R32 Ni3Se2(10-11) on R-3m Ba2NF(10-14)
functional: ML-r²SCAN+rVV10 with HSE06 band edges
remark: this method failed a lab check
electron barrier: 1.0 eV